Estimates for ideal, clean interfaces

[ML-estimated r2SCAN+rVV10] Pnma Ir2Si(001) on I4/mmm Gd2BiO2(001): work of separation W_sep = 3.4 J/m²
[ML-estimated r2SCAN+rVV10] Au(110)/ZrAl3(101): work of separation W_sep = 3.47 J/m²